In place of calculations or measurements, all entries below give a machine-learned model's estimate of what the named method would yield. Some random noise has been added.

The short answer is that the ML-predicted HSE interstitial binding energy (relative to the existing neutral cluster and a distant neutral interstitial, positive if bound) for the dopant-decorated vacancy Te4V in α-Ge after capturing one Mo atom in an interstitial position is 0.9 eV.
In ML-predicted HSE, the pairing energy for neutral defects (> 0 is attractive) associated with the F_Si–Ag_Si complex in zinc blende Si0.5Ge0.5 (F-43m, long-range-ordered alloy) is 1.56 eV.
Result for S substituting for Si at the interface between Co (hcp) and Si(001) (remark: an idealized interface), ML-predicted r²SCAN level, segregation energy: about -2.78 eV.
Our ML-predicted r²SCAN+rVV10 estimate of the film-substrate work of separation (including relaxation, with the impurity remaining on the surface where it is more stable) for Au(111) bonded to Ti-terminated Ti2SC(0001) (211 MAX structure) with a sheet density of 6.5e14 N atoms per cm² in between (remark: this method has passed no lab check, and failed one on pairs that react) is about 1.4 J m⁻².
For reference, the ML-predicted HSE binding energy of the complex (isolated defects minus complex) for neutral defects for a pair made of substitutional Zn and substitutional Br in Ge (germanium) is 1.67 eV.
We report the ML-predicted HSE interstitial binding energy (relative to the existing neutral cluster and a distant neutral interstitial, positive if bound) for diamond-cubic germanium containing an extra Li atom between lattice sites attached to a vacancy whose nearest neighbours include three In as 0.9 eV.
According to ML-predicted r²SCAN, the interfacial work of separation (both surfaces relaxed, impurity retained by the one that binds it more strongly) for the Ag(111)/CaMoO4(112) (scheelite structure) boundary decorated with 5.0 atoms/nm² of F (remark: not checked against measurements) equals 0.9 J m⁻².
For a system consisting of an interface holding 10.9 atoms of Cl per square nanometre between Na(110) and Ru-terminated RuSi(111) (caesium chloride structure) (remark: not checked against measurements), the ML-predicted r²SCAN impurity-modified work of separation is about 0.6 J m⁻².
Next is the Pd–Ca complex (Pd$_{\mathrm{Si}}$–Ca$_{\mathrm{Si}}$) in Si, where ML-predicted HSE puts the binding energy of the complex (neutral defects, > 0 is attractive) at 1.98 eV.
In the ML-predicted HSE description of Ni at a substitutional site next to a vacancy in cubic diamond (C), the complex binding energy for neutral pair from neutral constituents (energy cost of separating the pair) is 7.6 eV.
Checked the ML-predicted r²SCAN segregation energy (dopant energy at the best interface site minus that inside the semiconductor) for Bi on the Si sublattice at the junction of Yb3Ge5 and Si(111) (remark: an idealized interface) and got -0.9 eV.
ML-predicted HSE puts the association energy for neutral pair from neutral constituents (positive means attraction) for the (F_Ge–Sb_Ge) defect complex in diamond-cubic germanium (Fd-3m, No. 227) at about 1.14 eV.
For the relaxed separation work of a layer of Rh(111) on a substrate of HfO2(001) (tetragonal zirconia structure) with Cl at an areal density of 9.2 nm^-2 sandwiched between them (remark: this method failed a lab check: a work of adhesion's change between two substrates), ML-predicted r²SCAN+rVV10 yields 0.2 J m⁻².
Going by ML-predicted HSE, the total binding energy for the Se4V cluster in Ge (remark: all defects neutral) should be about 8.37 eV.
The relaxed separation work (lower of the values for leaving the impurity on the film or on the substrate) for the Sn(100)-on-HfN(001) (rock salt structure) interface carrying 6.2 atoms of F per square nanometre (remark: this method has passed no lab check, and failed one on pairs that react), according to ML-predicted r²SCAN+rVV10, is 0.7 J m⁻².
